ML estimates for materials that may not exist (not calculations).

Bi5Ge2Te in I4/mcm, (110) surface / ML-DFT-r2SCAN / tensile surface stress τ averaged over in-plane directions: 0.31 N/m